Values estimated by a neural network for materials that may not exist (not calculations).

Q: What does ML-DFT-r2SCAN give for Rh₂NbAl [#225]?
A: The direction-averaged coefficient of linear thermal expansion (CLTE) at 300 K is 9 10⁻⁶/K.